formula  space group  theory  remark  ω<sub>max</sub>(Γ) [cm⁻¹]
silver calcium bromide (AgCaBr<sub>6</sub>)  R-3  ML-r2SCAN  without LO-TO splitting  220
lithium titanium oxide (LiTi<sub>5</sub>O<sub>4</sub>)  P6<sub>3</sub>/mmc  ML-r2SCAN  without LO-TO splitting  609
CsAlGaP2H3O10  P-1  ML-r2SCAN  without LO-TO splitting  3339
Fe1 Fr1 O8 Se2  I-4m2  ML-r²SCAN+U  without LO-TO splitting  959
C<sub>2</sub>H<sub>6</sub>YBr<sub>3</sub>Te  Pbcm  ML-r²SCAN+rVV10  without LO-TO splitting  3403
B3 Nb2 O12 Ta1  I4<sub>1</sub>/amd  ML-r2SCAN  without LO-TO splitting  1070
Ni3Cu2  R-3m  ML-r2SCAN  without LO-TO splitting  293
F1 Nb1 O2  Cc  ML-r2SCAN  without LO-TO splitting  996
Pb2YMoO6  P-1  ML-r²SCAN+U  without LO-TO splitting  754
potassium magnesium ruthenium oxide (K<sub>6</sub>MgRu<sub>2</sub>O<sub>12</sub>)  C2/m  ML-r2SCAN  without LO-TO splitting  825
O4 P1 Y1  P2/c  ML-HSE06  without LO-TO splitting  1130
Ca1 Li1 O4 P1  P31c  ML-r2SCAN  without LO-TO splitting  1123